Surrogate-model predictions

P-3m1 ThCu2P2(10-11) on Pnma MoO3(100) was studied in surrogate r²SCAN+rVV10, where its work of interfacial separation equals 1.2 J m⁻². Within surrogate r²SCAN+rVV10, P-42m AgIn5Se8(001) on Pnma LaAsTe(001) is found to have a work of interfacial separation of 0.6 J m⁻². Within surrogate r²SCAN+rVV10, Fm-3m LaMg3(111) on Pm-3m NbIr3(111) is found to have a work of interfacial separation of 3.6 J m⁻². Within surrogate r²SCAN+rVV10, P6/mmm YbSi2(10-11) on Cmcm NiB(111) is found to have a work of interfacial separation of 2.4 J m⁻². Within surrogate r²SCAN+rVV10, Pnma TiB(101) on F-43m CuBr(110) (remark: this method failed a lab check: work of separation) is found to have a work of interfacial separation of 2.5 J m⁻². Cmcm FeAl6(001) on Pm-3m MgAu(100) was studied in surrogate r²SCAN+rVV10, where its work of interfacial separation equals 2.5 J m⁻². P63/mmc Os(0001) on Cmcm FeAl6(111) was studied in surrogate r²SCAN+rVV10, where its work of interfacial separation equals 4.4 J m⁻². Within surrogate r²SCAN+rVV10, the V-terminated V2AlC(0001)–CuPd(110) interface (remark: this method has passed no lab check, and failed one on pairs that react) is found to have a work of separation (WoS) of 4.7 J m⁻². Im-3m Li(110) on Fm-3m HoS(100) was studied in surrogate r²SCAN+rVV10, where its work of interfacial separation equals 1 J m⁻². Within surrogate r²SCAN+rVV10, R-3m NaYS2(10-14) on Pnma LaGaO3(100) is found to have a work of interfacial separation of 1.1 J m⁻². Within surrogate r²SCAN+rVV10, Pm-3m Ba3SnO(111) on R-3m Bi(0001) is found to have a work of interfacial separation of 1 J m⁻². Within surrogate r²SCAN+rVV10, Im-3m Cr(100) on Fm-3m NdSe(100) is found to have a work of interfacial separation of 1.6 J m⁻². Within surrogate r²SCAN+rVV10, Fm-3m TaN(100) on I-4 Ni3P(110) is found to have a work of interfacial separation of 2.7 J m⁻². Fd-3m LaPt2(110) on P6_3/mmc Nb2AlC(0001) was studied in surrogate r²SCAN+rVV10, where its work of interfacial separation equals 4.2 J m⁻². Within surrogate r²SCAN+rVV10, P63/mmc Dy(0001) on 6H SiC(0001)B (remark: this method failed a lab check: work of separation) is found to have a work of interfacial separation of 4.7 J m⁻². Within surrogate r²SCAN+rVV10, Pnnm NiSb2(010) on Im-3m Mo(111) is found to have a work of interfacial separation of 2.9 J m⁻². Fm-3m ScSe(100) on I4mm BaSrTi2O6(110) [perovskite (100)] was studied in surrogate r²SCAN+rVV10 (remark: this method failed a lab check: work of separation), where its work of interfacial separation equals 2.2 J m⁻². C2/m CoGe(001) on Pnma MoO3(100) was studied in surrogate r²SCAN+rVV10 (remark: this method failed a lab check: work of separation), where its work of interfacial separation equals 1.4 J m⁻². P63/mmc Er(0001) on Fm-3m ZrB12(111) was studied in surrogate r²SCAN+rVV10, where its work of interfacial separation equals 4.9 J m⁻². Within surrogate r²SCAN+rVV10, Fm-3m NaCl(100) on P4/nmm LaCuOSe(101) is found to have a work of interfacial separation of 0.5 J m⁻². R3m MoS2(0001) on P6_3/mmc Na3Sb(10-10) was studied in surrogate r²SCAN+rVV10, where its work of interfacial separation equals 0.3 J m⁻². Pm-3m VIr3(100) on P4/nmm LiOH(001) was studied in surrogate r²SCAN+rVV10 (remark: this method failed a lab check: work of separation), where its work of interfacial separation equals 0.8 J m⁻². P4/mmm CoPt(001) on P6/mmm NbB2(0001) was studied in surrogate r²SCAN+rVV10, where its work of interfacial separation equals 5.8 J m⁻². Within surrogate r²SCAN+rVV10, Im-3m Cs(110) on R-3m CuRhO2(01-12) (remark: this method failed a lab check: work of separation) is found to have a work of interfacial separation of 0.9 J m⁻². Fd-3m YNi2(110) on Pm-3m LaPb3(100) was studied in surrogate r²SCAN+rVV10, where its work of interfacial separation equals 2.3 J m⁻². Within surrogate r²SCAN+rVV10, F-43m ZnS(110) on P2_1/c Sr2B2O5(100) is found to have a work of interfacial separation of 0.7 J m⁻². Within surrogate r²SCAN+rVV10, Pbcn W2C(010) on Pbca ZnSb(100) (remark: this method failed a lab check: work of separation) is found to have a work of interfacial separation of 2.4 J m⁻². Within surrogate r²SCAN+rVV10, Pm-3m Na3OCl(110) on Fm-3m KI(110) is found to have a work of interfacial separation of 0.4 J m⁻². Fm-3m Th(110) on Pm-3n W(110) was studied in surrogate r²SCAN+rVV10, where its work of interfacial separation equals 4 J m⁻². Pnma Sr2Si(010) on Pnma BaCu2Se2(001) was studied in surrogate r²SCAN+rVV10, where its work of interfacial separation equals 2.3 J m⁻². Within surrogate r²SCAN+rVV10, P-3m1 MgO2H2(0001) on Fm-3m PbF2(111) is found to have a work of interfacial separation of 0.4 J m⁻². Pnma Pd3B(010) on Ima2 Ca2Ga2O5(010) was studied in surrogate r²SCAN+rVV10 (remark: this method failed a lab check: work of separation), where its work of interfacial separation equals 1.4 J m⁻².